Surrogate-model predictions for materials that may not exist (not first-principles results):

Calculations on Ge_{As} in Ag3Cs3As2 (P1, triclinic) with ML-r2SCAN+rVV10 with HSE06 band edges (remark: further charges may be stable) yield an ε(+/0) − Ev of 0.17 eV. With ML-HSE06 hybrid DFT, we obtain for Cu_{i} in Cu2Se (P4_32_12, tetragonal) (remark: further charges may be stable) an ε(+/0) − Ev of 1.32 eV.